Estimates, from a fitted model

Columns: ML-estimated volume per atom [Å³ per atom]; ML-estimated linear thermal expansion coefficient [10⁻⁶/K]; ML-estimated heat of formation [eV/atom]
Gd5In9Ni2 is 23.4 14.8 -0.60
CsTa3S2O12 is 15.22 9.8 -2.39
Al2H10WS4O2 is 13.95 19.0 -0.70
Yb4B6Ir7 is 13.98 7.9 -0.73
HgH6C3Se3Al is 15.85 20.7 -0.13
KNdC3IO4 is 17.89 20.5 -1.75
Mg2AlH8Ba4N2O3 is 13.55 14.9 -1.38
Nb5Rh2 is 16.68 7.0 -0.28
K3TaC4N4O2 is 18.41 27.9 -0.79
La6MoO12 is 15.83 9.9 -3.45
AgCuPS3 is 19.25 11.6 -0.30
Na0.9Li0.1YSe2O6 is 14.77 20.4 -1.97
LiCu4S3 is 15.43 25.6 -0.48
Na3Co3H2C4S11 is 19.02 22.0 -0.39
Sc2SnSe4 is 24.5 13.1 -1.43
Ce2Zr7P4 is 20.5 9.9 -1.21
BaCr2S4 is 20.7 11.1 -1.38
Zr5C3I2P2 is 18.39 10.8 -1.19
Sr1.97Ba0.03Nb2O7 is 13.70 11.5 -3.18
Na2CaSi4 is 23.6 19.2 -0.20
barium nickel pyrophosphate is 12.75 12.7 -2.61
cubic Fe2MoPb3O9 (Pm-3m, No. 221) is 13.40 9.4 -1.60
Cd2BiPO6 is 13.51 9.7 -1.82
Sn2AuI7 is 39.4 26.9 -0.38
triclinic ZnGa2TeS3 (P1, No. 1) is 23.1 8.5 -0.84
Li2Cd3Pb2.97Ba0.03O10 is 13.14 12.7 -1.30
Rb9LaZr9Mn5O18 is 17.50 14.2 -2.43
K2C12ON18H6 is 11.82 30.0 0.03
La2Eu is 42.1 14.7 -0.04
CsGdNCl3O3 is 22.9 26.6 -1.84
Rb2Na2GeO4 is 16.80 22.2 -1.95
double perovskite Sr2SmBiO6 is 15.19 9.3 -2.68